{"compound": "Sr₄YZn₅", "space_group": "Cmme, orthorhombic", "method": "ML-DFT (r2SCAN)", "shear modulus G [GPa]": 20.2}